Learned estimates of DFT results for materials that may not exist (not first-principles results).

crystal & functional & remark & work of separation [J/m²] \\
\hline
P-3m1 La2O3(0001) on I4/mmm Nd2O2Te(103) & ML-r2SCAN+rVV10 & this method failed a lab check & 1.3 \\